Values estimated by a neural network for possibly hypothetical materials (not simulated directly):

Formula	Symmetry	System	Functional	Remark	Result
orthorhombic Zr$_3$Ta$_3$VIn	C222$_1$, no. 20	-	ML-r2SCAN	without LO-TO splitting	highest zone-center phonon 253 cm-1
SiGe$_3$ with an a-Y$_{0.9}$Zr$_{0.1}$O$_{1.55}$ overlayer	-	-	ML-r2SCAN with hybrid band edges	a learned potential made the glass; this method failed a lab check	electron barrier 2.20 eV
Ta$_3$Tl on a-HfO$_2$	-	-	ML-r2SCAN	a learned potential made the glass; this method failed a lab check	effective work function 3.86 eV
Fe(110) (Im$\bar{3}$m)/4H SiC(10$\bar{1}$0) interface	-	-	ML-r2SCAN+rVV10 with HSE06 band edges	this method failed a lab check	electron barrier 1.68 eV
rhombohedral Ca$_2$Sc$_2$O$_5$	R$\bar{3}$m, no. 166	calcium interstitial, at the defect's most favorable μ limit	ML-r2SCAN with HSE06 band edges	further charges may be stable	formation energy with Fermi level in mid gap -0.03 eV
ZrSiS/arsenene monolayer contact	-	-	ML-r2SCAN+rVV10	-	unrelaxed work of separation 0.27 J/m²
monoclinic C$_{13}$H$_9$NOS	P2$_1$, no. 4	-	ML-r2SCAN+rVV10	without LO-TO splitting	highest zone-center phonon 3171 cm-1
orthorhombic Sc$_2$CuAs	Cmcm, no. 63	-	ML-r2SCAN+rVV10	-	shear modulus 48.9 GPa
amorphous Ge76Ti24 oxynitride with 9% N	-	-	ML-HSE06	a learned potential made the glass	estimated gap with tail states 3.90 eV
Cs2SnIBr5	I4mm	-	ML-HSE06	-	estimated band gap 1.73 eV
triclinic Ba$_4$Sn$_{11}$IrO$_{16}$	P1, no. 1	-	ML-r2SCAN	-	hole mass 5.0 m_e
S$_9$Se$_{91}$ glass	-	-	ML-r2SCAN+rVV10	a learned potential made the glass	formation energy 0.10 eV/atom
tetragonal CuFeO$_2$F	P4/nmm, no. 129	-	ML-r2SCAN+U	-	formation energy -1.49 eV/atom
monoclinic Cs$_2$La$_2$ZrSe$_6$	C2/m, no. 12	-	ML-r2SCAN+rVV10	-	mean lattice thermal conductivity with one isotope of each element at 300 K by the Boltzmann equation in r2SCAN 1.19 W/(m K)
triclinic C$_8$H$_{24}$InPSi$_2$	P$\bar{1}$, no. 2	-	ML-HSE06	-	estimated band gap 5.06 eV
monoclinic BaPbO$_2$	P2$_1$/c, no. 14	-	ML-r2SCANh	-	static dielectric constant 18.8
cubic Fr$_2$NaGaF$_6$ (110)	Fm$\bar{3}$m, no. 225	-	ML-r2SCAN	-	surface energy 0.36 J/m2
F-43m ZnS(110) on Pnma Cs2S(101)	-	-	ML-r2SCAN+rVV10	this method failed a lab check	work of separation 0.44 J/m²
triclinic Sb$_3$AsS$_4$Br$_4$	P1, no. 1	bromine monovacancy	ML-r2SCAN+rVV10 with HSE06 band edges	further charges may be stable	transition level above valence band (+1/0) 1.51 eV
a-SiO$_2$/a-HfO$_2$ interface with Ca–Rb oxide interlayer (cation ratio 75:25)	-	-	ML-r2SCAN	a learned potential made the glass; this method failed a lab check; the HfO2 is largely crystalline	threshold shift -1.215 V
InSe(0001) (R3m)/SrSe(100) (Fm$\bar{3}$m) heterointerface	-	-	ML-r2SCAN+rVV10 with HSE06 band edges	-	valence offset (film less substrate) -0.58 eV
monoclinic In$_7$AlSi$_4$	C2/m, no. 12	-	ML-r2SCAN	-	plasma frequency 4.98 eV
monoclinic CsNaAgP	P2$_1$/m, no. 11	-	ML-r2SCAN+rVV10	-	electron effective mass 0.34 m_e
97.4ZrO$_2$-2.6Y$_2$O$_3$ glass (mol%)	-	-	ML-r2SCAN+rVV10	a learned potential made the glass	formation energy -3.68 eV/atom